Machine-learning estimates for materials that may not exist:

Compound, Space group, System, Functional, Ionization potential [eV]
InTeSe, P21/c, "(001) surface, from the bulk band edges", ML-r2SCAN+rVV10, 5.29
CsLiZnSe2, I-4m2, "(116) surface, from the bulk band edges", ML-hybrid DFT (HSE06), 5.05
Sr2Cu3O4F2, I4/mmm, "(001)-oriented surface, from the bulk band edges", ML-DFT (r2SCAN), 4.31
C14H18I2N2P2, I41/amd, "(100) surface, from the bulk band edges", ML-hybrid DFT (HSE06), 5.91
MnGaIO6, P-31c, "(11-22)-oriented surface, from the bulk band edges", ML-DFT (r2SCAN), 6.86
RhTaMoO7, P63mc, "(10-10) surface, from the bulk band edges", ML-hybrid DFT (HSE06), 8.51
KF2, Pbca, "(001) surface, from the bulk band edges", ML-DFT (r2SCAN), 6.91
FeSbO4, Cmcm, "(001)-oriented surface, from the bulk band edges", ML-hybrid DFT (HSE06), 7.43